Rough figures, taken from calculations and perturbed at random.

The short answer is that the approximate DFT-r2SCAN free energy of grain boundary segregation for Al with Te in solid solution (450 K) is about -0.86 eV.
For the free energy of grain boundary segregation for Sn in Al at 600 K, the approximate DFT-r2SCAN value is about -0.69 eV.
For reference, the approximate DFT-r2SCAN free energy of grain boundary segregation for Au with Os in solid solution (900 K) is about -0.41 eV.
We consider Au with Se in solid solution (850 K), for which the approximate DFT-r2SCAN free energy of grain boundary segregation is -0.54 eV.
